Machine-learning estimates, not calculations

ML-predicted HSE06 hybrid DFT gives a complex of a substitutional Al impurity at the Hf site and the Ni interstitial in monoclinic HfO2 (P2_1/c) a binding energy (positive if bound) for Fermi level at the conduction band minimum of 0.33 eV.

ML-predicted r2SCAN meta-GGA gives migration of the In interstitial in 3C-SiC (charge state +1) a migration barrier of 1.73 eV.